Estimated by a model fitted to DFT

Crystal; Symmetry; Case; Functional; Binding energy (positive if they attract) (W_Hf(-4) + Li_i(+1) → W_Hf–Li_i(-3)) [eV]
HfO2; Pca21; complex of W on the Hf site and a Li interstitial; ML-predicted HSE06; 1.58